Approximate values: calculated results with some random noise added.

The band offset shift (Ge − Si) that approximate HSE06 assigns to the Ge/Si(001) heterostructure with an interfacial Ge or Si atom replaced by Sn (1.69×10¹⁴ per cm²) is 0.0 eV.
Checked the approximate HSE06 binding energy of the complex (neutral pair from neutral constituents, positive if bound) for a Ga–H defect pair (Ga_Si–H_i) in Si and got about 1.80 eV.
Within approximate HSE06, the migration barrier for 3D percolation for He migration by the interstitial mechanism in BN (F-43m, zinc-blende, charge 0) comes to 3.33 eV.
In the approximate r2SCAN (Ansatz, relaxing) description of a 2-fold supercell of the (10-11) grain boundary in ruthenium containing a monovacancy at the compressed site, the segregation energy per point defect is -0.87 eV.
Evaluating the binding energy of the complex (Na_Mg⁻ + Na_Mg⁰ -> (Na_Mg–Na_Mg)⁻, positive if bound) for a Na–Na defect pair (Na_Mg–Na_Mg) in MgO with approximate PBE0 gives 0.61 eV.
